crystal; space group; system; functional; valence band maximum below the vacuum level [eV]
GaW4Te4Se4; F-43m; (100) surface, from the bulk band edges; ML-r²SCAN; 4.97